Estimates from a network trained on simulations for real and hypothetical materials (not simulated directly)

Calculations on K3Pd8Hg (I4/m) with ML-DFT-r2SCAN yield an imaginary part of the interband dielectric function at 0.5 eV of 49.